Does anyone have the ML-estimated lattice constant c of rhombohedral Li2CoMgO4 (R-3m) handy?
It's 1.040 nm.
Does anyone have the ML-estimated lattice constant c of tetragonal Ba2Cu2Ni(SeN)2 (I4/mmm) handy?
It's 1.791 nm.